melt-quenched amorphous W-Ni-P (27 at.% Ni and 23 at.% P, balance W); ML-r2SCAN (remark: a learned potential made the glass); mass density (ρ) 14.0 g/cm3
ordered Zr₀.₅Ti₀.₅I₃ (C2/m, no. 12); ML-HSE06; estimated band gap 1.4 eV
iron rhodium (FeRh) (P4/mmm, no. 123), (110) surface plane; ML-r2SCAN; E_vac − EF 4.7 eV
glassy silicon scandium oxide (Si₀.₅₄Sc₀.₄₆O₁.₇₇); ML-HSE06 (remark: a learned potential made the glass); estimated electronic gap counting tail states 5.6 eV
Ba2GaAl2 (C2/m); ML-r2SCAN; K0 29 GPa
hexagonal WC (112̄0)/rhombohedral Bi₂Te₃ (0001) interface; ML-r2SCAN+rVV10 (remark: this method failed a lab check); W_sep 1.5 J/m2
Ba₃NaO₂₁Ta₃Ti₅ (Cmc2₁, no. 36); ML-r2SCAN; Tr(κL)/3 of the isotopically pure material at room temperature (BTE, r2SCAN functional) 1.9 W/m-K
RuB2 on H-terminated diamond(111); ML-r2SCAN with HSE06 band edges (remark: this method failed a lab check); electron barrier height 4.6 eV
SrGa₄O₇ (strontium gallium oxide) (R3, no. 146); ML-HSEsol; estimated band gap 4.4 eV
Ba₃Cd on top of a-HfO₂, with 4.5 interfacial O atoms per nm²; ML-r2SCAN (remark: a learned potential made the glass); work per unit area to separate the interface without relaxation 2.8 J/m2
Y₃ScMo₄N₁₂ (yttrium scandium molybdenum nitride) (C2/c, no. 15), Mo self-interstitial; ML-r2SCAN with HSE06 band edges (remark: further charges may be stable); transition level ε(+1/0) measured from the VBM 2.3 eV
AgAu₂NaO₆Ti₂ (Cmcm, no. 63); ML-r2SCAN; clamped-ion permittivity ε∞ computed with the r2SCAN functional 7.6
Ca-Ga-Tc-Ni compound Ca₆GaTc₃Ni₃ (P4̄m2, no. 115), gallium–technetium anti-site defect pair, charge: 0; ML-r2SCAN; antisite pair formation energy (nearby sites) 0.6 eV
magnesium bismuthide (Mg₃Bi₂) (P4₂/nmc, no. 137); ML-r2SCAN; Tr(κL)/3 of the isotopically pure material at room temperature (BTE, r2SCAN functional) 2.0 W/m-K
Ni2CuAs2 (Cmcm); ML-r2SCAN; formation energy per atom -0.2 eV atom⁻¹
HfSi₂ contact on ZnO (0001̄); ML-r2SCAN; interface energy -3.1 J/m2
ScAs contact on Si (111), with interfacial Zn; ML-r2SCAN with HSE06 band edges (remark: this method failed a lab check); electron barrier height 0.4 eV
interface of InAs₀.₁₈₇₅P₀.₃₁₂₅Sb₀.₅ with In₀.₃₁₂₅Al₀.₁₈₇₅Ga₀.₅As₀.₇₅Sb₀.₂₅ on a (001) GaSb substrate; ML-HSE06+SOC (remark: this method failed a lab check); conduction band offset Ec(second layer) − Ec(first layer) 0.0 eV
MnN (P63/mmc), (10-10) surface; an ML model of the study of adsorption in HSE06 (starting from r2SCAN's structures); ΔE_N* (HSE06) 1.0 eV
Nd2MgIr2 (Immm); ML-r2SCAN (remark: 4f levels left out); estimated band gap 0.0 eV
La-Ag-Cd compound LaAg₃Cd₂ (Cmmm, no. 65); ML-r2SCAN; K0 74 GPa
Au (111) coating on monoclinic tungsten trioxide-structured WO₃ (1̄01); ML-r2SCAN+rVV10 with HSE06 band edges; electron barrier height 0.1 eV
glassy Te-H (33 at.% H, balance Te, density 2.163 g/cm³); ML-r2SCAN+rVV10 (remark: a learned potential made the glass); E 29 GPa
brownmillerite barium indate, substitutional K on the Ba site; ML-HSE06 (remark: further charges may be stable); transition level ε(0/-1) measured from the VBM 0.1 eV
Hf3TeIr6Pd4 (P-3m1); ML-r2SCAN; formation energy per atom -0.6 eV atom⁻¹
B₁₀Ge₆O₂₁ (P1̄, no. 2); ML-r2SCAN; hole effective mass mh* 4 mₑ
La₃GaN (lanthanum gallium nitride) (Pm3̄m, no. 221), gallium–lanthanum anti-site defect pair, charge: 0; ML-r2SCAN+rVV10; antisite pair formation energy (nearby sites) 4.5 eV
Os (0001) coating on Hf-terminated orthorhombic perovskite-structured SrHfO₃ (101); ML-r2SCAN+rVV10 (remark: this method failed a lab check); W_sep 1.6 J/m2
CaMg₈Zn₁₅Se₂₄ (calcium magnesium zinc selenide) (P1, no. 1), (010) surface plane; ML-r2SCAN; surface energy 0.4 J/m2
LaZn₁₅N₂₀ (lanthanum zinc nitride) (Cm, no. 8); ML-r2SCAN; estimated band gap 0.0 eV
glassy aluminum strontium silicon oxide (Al₀.₆₇Sr₀.₂₁Si₀.₁₂O₁.₄₅₅); ML-r2SCAN (remark: a learned potential made the glass); estimated electronic gap counting tail states 4.1 eV
β-tungsten, dilute Ru impurity; ML-r2SCAN; solution energy relative to the elemental solute 0.1 eV